ML-r2SCAN+rVV10 predicts that Be₄Bi₃ (space group P-3m1) has a formation enthalpy of 0.26 eV per atom.

ML-r2SCAN with HSE06's shift gives amorphous Hf-Zr-Sr-Al-O (cation ratio Hf:Zr:Sr:Al = 40:20:21:19) (remark: a learned potential made the glass; this method failed a lab check) an estimated Tauc optical gap of 5.47 eV.

ML-r2SCAN+rVV10 gives bilayer Hf3Ge2 (remark: this method failed a lab check) an interlayer separation energy of 0.403 J/m2.

ML-r2SCAN with HSE06 band edges predicts that a vacancy on the Cd sublattice (V_{Cd}) in BeCdZn₂S₄ (space group I-42m) (at the defect's most favorable μ limit) (remark: further charges may be stable) has a formation energy for EF in the middle of the band gap of 1.15 eV.

ML-r2SCAN with HSE06 band edges predicts that TaTe₂ on a Ge(100) substrate (remark: this method failed a lab check) has an n-type SBH of 0.60 eV.

ML-HSE06 predicts that a substitutional N impurity at the O site (N_{O}) in Ag₂Zr(SO₃)₂F₂ (space group Cmc2₁) (remark: further charges may be stable) has an acceptor ionization energy (-/0) of 1.25 eV.

ML-r²SCAN predicts that Mo and C on each other's sites in Mo₃TcC₂ (space group P2₁) (charge: 0) has an energy required to interchange two atoms on nearby lattice sites of 5.29 eV.

an ML model of the study of adsorption in HSE06+D4 (starting from r2SCAN's structures) predicts that the (001) surface of HfTiFe₂Co₂Al₂ (space group P-4m2) has a ΔE_ads(CO) at the HSE06-D4 level of -3.23 eV.

ML-r2SCAN+rVV10 with HSE06 band edges predicts that I4/mmm Bi2O2Se(112) on Pmn21 Ag3PSe4(010) has a valence band offset (Bi₂O₂Se relative to Ag₃PSe₄) of -0.08 eV.

ML-r²SCAN gives the (001) surface of Zn₄Nb₃Mo₂ (space group P-1) a surface energy per unit area of 1.52 J/m2.

ML-r²SCAN gives ThHf₂Fe₉ (space group R-3m) a formation enthalpy of -0.11 eV per atom.

ML-HSE06 + SOC gives the In₀.₃₇₅Al₀.₄₃₇₅Ga₀.₁₈₇₅As/In₀.₅Al₀.₅As₀.₆₈₇₅Sb₀.₃₁₂₅ heterojunction grown on InP(001) (remark: this method failed a lab check) a valence band offset (In₀.₃₇₅Al₀.₄₃₇₅Ga₀.₁₈₇₅As relative to In₀.₅Al₀.₅As₀.₆₈₇₅Sb₀.₃₁₂₅) of -0.39 eV.

ML-r2SCAN+rVV10 predicts that the MgRh₂S₄ bilayer (space group No. 160) (remark: this method failed a lab check) has an interlayer separation energy of 0.378 J/m2.

ML-r²SCAN gives ScB₁₂ on an AlN(000-1) substrate an interfacial energy σ of 1.79 J/m2.

ML-r²SCAN predicts that Re₃Pb in contact with amorphous HfO₂, with 7 O/nm² at the interface (remark: a learned potential made the glass; this method failed a lab check) has an effective work function of 5.01 eV.

ML-r2SCAN+rVV10 gives Fd-3m YPt2(111) on R-3m TlBiTe2(0001) (remark: this method failed a lab check) a work of interfacial separation of 1.70 J/m2.

ML-r²SCAN predicts that a dilute Cu solute in Ag (space group Fm-3m) has an enthalpy of solution from the pure element of 0.42 eV.

ML-r2SCAN+rVV10 gives amorphous Ge36As11Se44S9 (remark: a learned potential made the glass) a density ρ of 4.34 g/cm³.

ML-r²SCAN predicts that crystalline NbW in contact with amorphous Al₂O₃, with 2 O/nm² at the interface (remark: a learned potential made the glass) has an unrelaxed W_sep of 2.44 J/m2.

ML-r²SCAN predicts that YTe on a BeTe(110) substrate has an interfacial energy σ of -0.42 J/m2.

ML-r²SCAN gives Sc₃Ir in contact with amorphous HfO₂ (remark: a learned potential made the glass; this method failed a lab check) an effective work function of 3.34 eV.

ML-r2SCAN+rVV10 with HSE06 band edges gives C2/c SrAl4O7(100) on P-3m1 CaMg2As2(0001) a valence band offset (SrAl₄O₇ relative to CaMg₂As₂) of -3.84 eV.

ML-r²SCAN gives BPH2Pd7 (space group Pm-3m) a G of 38.9 GPa.

ML-r²SCAN predicts that Ga₄B₈Pd₃Pt (space group P2/m) has an estimated bandgap of 0.00 eV.